Machine-learning estimates, not calculations

P63/mmc Ho(10-10) on Cmcm TaB(111)
functional: estimated r2SCAN+rVV10
work of separation (WoS): 3.66 J/m^2

C2/m Pt3Si(110) on P-3m1 Ti2O(01-11)
functional: estimated r2SCAN+rVV10
work of separation (WoS): 4.07 J/m^2

Al(001)–Zr-terminated SrZrO₃(101) interface
functional: estimated r2SCAN+rVV10
remark: this method failed a lab check: a work of adhesion's change between two substrates
interfacial cleavage energy: 1.43 J/m^2

Fm-3m Fe3Al(111) on P42/nmc ZrO2(101)
functional: estimated r2SCAN+rVV10
remark: this method failed a lab check: work of separation
work of separation (WoS): 1.58 J/m^2

tetragonal Gd₂BiO₂(001) on a cubic PdGa(110) substrate
functional: estimated r2SCAN+rVV10
work of separation (WoS): 2.54 J/m^2

Pnma YCuS2(100) on Cmcm KCuO2(110)
functional: estimated r2SCAN+rVV10
work of separation (WoS): 0.9 J/m^2

C2/m AlNbO4(001) on Pm-3m SrTiO3(100)
functional: estimated r2SCAN+rVV10
work of separation (WoS): 1.93 J/m^2

monoclinic ZnAs₂(100) on an orthorhombic ZnSb(100) substrate
functional: estimated r2SCAN+rVV10
work of separation (WoS): 0.7 J/m^2